Estimates, from a fitted model

Columns: ML-estimated bandgap [eV]; ML-estimated heat conductivity [W/mK]
N1 O11 Pr3 Se2, 4.0, 1.5
LiSb, 0.57, 6.8
Ni2 O7 Ta2, 3.3, 4.0
Ag2 Ga2 S6 Sn1, 2.3, 0.77
orthorhombic Sb0.8Bi0.2SCl (space group Pnma, orthorhombic), 2.0, 0.9
Na2Zn0.92Cd0.08Ge2Se6, 2.4, 0.9
TiS0.1Se1.9, 0.08, 3.0
Ca0.9Cu0.1O, 3.2, 5.9
Pd1 Sb1 Tm1, 0.20, 3.0
Cu2TeOsO7, 1.6, 2.0
Hg1 La4 Sb2 Se10, 1.3, 0.56
Ag3 S4 Ta1, 2.6, 1.0
Ge0.07TePb0.93, 0.30, 1.6
Al3 H12 Pr1, 3.9, 4.3
K3Cr2Sb3S12, 1.4, 1.0
BaY2Pt0.9Hf0.1O5, 2.8, 2.0
CdCl0.4F1.6, 5.9, 2.3
YbSmSe2.97S0.03, 1.3, 0.9
Cs3 H1 Se1, 3.0, 0.64
Nd3.98B0.02Se3O4, 1.9, 2.6
Fe0.37Mn0.63S, 1.7, 2.8
Bi2 Se2 Te3 Tl2, 0.18, 0.52
YN0.6P0.4, 1.3, 5.9
Cs0.9Rb0.1F, 9.5, 0.63